Crystal & Space group & System & Theory & Remark & Midgap formation energy [eV] \\
\hline
Sr3ZnSb2O9 & #164 & Zn_Sr, optimal growth conditions for forming the defect & ML-r²SCAN with HSE06 band edges & further charges may be stable & 2.08 \\